## tetragonal CuIr4Mg3 [I4/mmm, No. 139]
ML-r²SCAN results
predicted energy band gap: 0.0 eV

## amorphous 68.4TiO2-27.6Ta2O5-3.9Al2O3 (mol%)
ML-r²SCAN results
remark: a learned potential made the glass
static relative permittivity: 23

## amorphous SiO2/HfO2 gate stack with 10.9×10¹⁴ cations/cm² in its 50% Ce–50% Nb oxide dipole layer
ML-r²SCAN results
remark: a learned potential made the glass; this method failed a lab check; the HfO2 is largely crystalline
ΔVt: -0.44 V

## monoclinic RbCs3P2O7 [P2, No. 3]
ML-r²SCAN results
conduction-band effective mass: 0.5 m₀

## amorphous La51Y34Sr15 oxide
ML-r2SCAN+rVV10 results
remark: a learned potential made the glass
density (d): 5.6 g cm⁻³

## Fm-3m Al(100) on P63mc BeO(10-10)
ML-r2SCAN+rVV10 with HSE06 band edges results
remark: this method failed a lab check
n-type Schottky barrier: 4.6 eV

## cubic scandium mononitride [Fm-3m, No. 225], sulfur on the nitrogen site (S_N)
ML-r2SCAN with HSE06 band edges results
remark: further charges may be stable
(1+/0) donor level above the valence band: 0.9 eV

## Td-MoTe2/single-layer InSe junction
ML-r2SCAN+rVV10 with HSE06 band edges results
remark: this method failed a lab check
n-type Schottky barrier: 0.7 eV

## cubic PaYb2SrO7 [Pm-3m, No. 221]
ML-r²SCAN results
rigidity modulus: 71 GPa

## orthorhombic IrCaV [Amm2, No. 38], (011) surface plane
an ML model of the study of adsorption in HSE06+D4 (starting from r2SCAN's structures) results
adsorption energy E_ads of HCOO calculated using HSE06 with the D4 dispersion correction: -3.9 eV

## monoclinic Rh2Pt7Sn2Ni [C2/m, No. 12]
ML-r²SCAN results
αV/3 at 300 K: 10 ×10⁻⁶ K⁻¹

## monoclinic Ta2SnO6 [C2/c, No. 15], hydrogen interstitial defect (H_i), in the growth that favours it most
ML-r2SCAN with HSE06 band edges results
remark: further charges may be stable
E_form (EF at midgap): 0.9 eV

## trigonal Mg2CdO3 [P-3m1, No. 164]
ML-r²SCAN results
incompressibility: 162 GPa

## orthorhombic Ag2Ba5N [Fmmm, No. 69], (117) surface plane
ML-r2SCAN+rVV10 results
E_surf: 0.4 J/m^2

## amorphous In52Sn44Zn4 oxide
ML-r²SCAN results
remark: a learned potential made the glass
static relative permittivity: 16

## amorphous Zn61Sn23Ga16 oxide
ML-r2SCAN+rVV10 results
remark: a learned potential made the glass
energy of formation from the elements: -1.7 eV atom⁻¹